ML estimates for possibly hypothetical materials (not simulated directly).

Rb$_{2}$SrMgBi$_{2}$ (Pmc2$_{1}$, No. 26) was studied in ML-r²SCAN+rVV10, where its E$_{f}$ equals -0.72 eV/atom.

an amorphous SiO$_{2}$/HfO$_{2}$ gate stack with 75% Mg–25% Al oxide dipole layer was studied in ML-r2SCAN meta-GGA (remark: a learned potential made the glass; this method failed a lab check; the HfO2 is largely crystalline), where its V$_{t}$ shift equals -0.254 V.

Within ML-r²SCAN with hybrid band edges, amorphous Nb0.6Hf0.4O2.3 on GaN (remark: a learned potential made the glass; this method failed a lab check) is found to have a conduction band offset (Nb$_{0.6}$Hf$_{0.4}$O$_{2.3}$ minus GaN) of 0.98 eV.

Within ML-r²SCAN+rVV10, a (11-1) slab of Ca$_{3}$CeTh$_{2}$P$_{6}$ (C2/m, No. 12) is found to have an E$_{vac}$ − E$_{VBM}$ of 4.20 eV.

a-Al$_{45.3}$O$_{28.5}$N$_{26.3}$ was studied in ML-r2SCAN meta-GGA (remark: a learned potential made the glass), where its ε$_{s}$ equals 9.4.

Within ML-HSE06 on a learned potential's paths, strontium vacancy hopping in scheelite-type SrCrO$_{4}$ (ion charge: 2, path: the easiest) is found to have a barrier height for migration of 1.92 eV.

Within ML-r2SCAN meta-GGA, a (0001) slab of Y$_{2}$InNiAg$_{6}$Au (P31m, No. 157) is found to have a r²SCAN adsorption energy of H of -0.19 eV.

Within ML-r2SCAN meta-GGA, TaVRu$_{2}$Sb$_{2}$ (Pm, No. 6) is found to have a hole effective mass m$_{p}$* of 0.80 m0.

YAl$_{7}$N$_{8}$ (Cm, No. 8) (for T = 300 K) was studied in ML-r2SCAN meta-GGA, where its monoisotopic lattice thermal conductivity equals 41 W/m·K.

the ZrO$_{2}$–crystalline CuIr interface, with 2 interfacial O atoms per nm² was studied in ML-r2SCAN meta-GGA (remark: a learned potential made the glass), where its unrelaxed W$_{sep}$ equals 1.87 J/m^2.

Within ML-r²SCAN with HSE06 band edges, the AlGaN$_{2}$ (0001)–ZrBi interface (remark: this method failed a lab check) is found to have an E$_{c}$ − E$_{F}$ at the interface of 1.25 eV.

Within ML-r²SCANh, MgAl$_{4}$As$_{4}$S (R3m, No. 160) (remark: without LO-TO splitting) is found to have a highest phonon wavenumber at q = 0 (without LO–TO splitting) of 432 cm^-1.